Machine-learning estimates, not calculations

Crystal; System; Method; Remark; Result
3C-SiC; substitutional arsenic on the silicon sublattice next to a missing carbon atom; ML-HSE06; shallow levels aren't counted; +1/0 charge-state transition energy above the VBM 1.94 eV
monoclinic HfO2; complex of a P_Hf substitution and S replacing an O atom; ML-HSE06; shallow levels aren't counted; location of ε(+1/-1) above the valence band edge 4.22 eV